# ML estimates (not calculations)

Within ML-r2SCAN+rVV10, ordered Cs$_{0.5}$K$_{0.5}$TmTiS$_4$ (#62) (at 300 K) is found to have a percent of lattice heat conduction due to interband phonon tunneling of 17.9.
CdAl$_4$As$_4$Se (#160) (at 300 K) was studied in ML-r²SCAN, where its percent of lattice heat conduction due to interband phonon tunneling equals 0.5.